ML-r2SCAN+U predicts that La3Mn2Sb3O14 in R-3m has a hole mass (along c) of 7.7 m_e. ML-r²SCAN gives Sr2Mg3S5 in R-3m a hole mass (along c) of 0.65 m_e. ML-r²SCAN predicts that Sc6SO12 in R-3 has a hole mass (along c) of 5.6 m_e. ML-r²SCAN predicts that Lu2OS2 in Cmc2_1 has a hole mass (along c) of 0.74 m_e. ML-r²SCAN gives AgCrGeSe4 in P1 a hole mass (along c) of 1.17 m_e. ML-r²SCAN gives Sr2SnS2 in Cmc2_1 a hole mass (along c) of 0.64 m_e. ML-r²SCAN predicts that GdAg(SeO4)2 in R-3 has a hole mass (along c) of 8.5 m_e. ML-r2SCAN+rVV10 gives K5S3 in I4/m a hole mass (along c) of 3.4 m_e. ML-r²SCAN predicts that La5Nb2O12 in C2/m has a hole mass (along c) of 8.3 m_e. ML-r²SCAN predicts that BaThN2 in P6_3/mmc has a hole mass (along c) of 0.75 m_e. ML-r2SCAN+rVV10 predicts that Ca13Sn8Si6As22 in I-42m has a hole mass (along c) of 1.33 m_e. ML-r2SCAN+rVV10 predicts that Rb2ScSe5 in C2 has a hole mass (along c) of 1.85 m_e. ML-r2SCAN+rVV10 predicts that FrRbPdS2 in Imm2 has a hole mass (along c) of 5.9 m_e. ML-r2SCAN+U gives Zn3P6W6O37 in P6_3/mmc a hole mass (along c) of 13.8 m_e. ML-r²SCAN gives Sr2La4NiPtO10 in Cmmm a hole mass (along c) of 3.2 m_e. ML-r²SCAN gives Mg3TlB3O8 in C2/c a hole mass (along c) of 4.5 m_e. ML-r²SCAN gives LiLuZn2F8 in I422 a hole mass (along c) of 4.7 m_e. ML-r²SCAN gives Fr4NaLiGa6F24 in P-1 a hole mass (along c) of 18.9 m_e. ML-r2SCAN+rVV10 gives Cs6Li3Lu3Zn2As10 in Cm a hole mass (along c) of 1.37 m_e. ML-r2SCAN+rVV10 gives Sb2Se2S in R-3m a hole mass (along c) of 0.179 m_e. ML-r²SCAN gives Rb4CdCl6 in Cmcm a hole mass (along c) of 10.1 m_e. ML-r2SCAN+U predicts that Zn2CrV3O8 in R-3 has a hole mass (along c) of 6.8 m_e. ML-r²SCAN gives SrZn2As2 in P-3m1 a hole mass (along c) of 0.76 m_e. ML-r2SCAN+rVV10 predicts that MgB36N36 in P-3m1 has a hole mass (along c) of 7.5 m_e. ML-r²SCAN predicts that Ca11Sn3Hg4W2O14 in P21 has a hole mass (along c) of 2.35 m_e. ML-r2SCAN+rVV10 gives Cs2CaZnP2 in Ibam a hole mass (along c) of 1.12 m_e. ML-r2SCAN+rVV10 gives InAcI in R-3m a hole mass (along c) of 3.4 m_e. ML-r²SCAN gives Sr2YNb2CuO9 in C2/m a hole mass (along c) of 5.1 m_e. ML-r2SCAN+rVV10 predicts that RbAsSeS2 in Immm has a hole mass (along c) of 1.59 m_e. ML-r2SCAN+rVV10 predicts that Li3NaBr4 in Pmn2_1 has a hole mass (along c) of 3.1 m_e. ML-r2SCAN+rVV10 gives LiAgSe2 in P21/c a hole mass (along c) of 0.64 m_e. ML-r²SCAN predicts that SrZnZr2N4 in Cmcm has a hole mass (along c) of 0.92 m_e.